Machine-learning estimates for materials that may not exist:

At the ML-PBEsol level, monoclinic tantalum beryllium tin nitride (Ta₆BeSn₂N₆) (C2) shows a resistivity ρ at 300 K of 35 micro-ohm cm.
According to ML-r2SCAN, tetragonal aluminum iron tin germanide (Al₄Fe₂₄Sn₃Ge) (P4/mmm) has a resistivity ρ at 300 K of 34 micro-ohm cm.
At the ML-PBEsol level, tetragonal lanthanum iron silicide (LaFe₂Si₂) (I4/mmm) shows a resistivity ρ at 300 K of 31 micro-ohm cm.
According to ML-PBEsol, orthorhombic Pt₃AsS₂ (Immm) has a resistivity ρ at 300 K of 27 micro-ohm cm.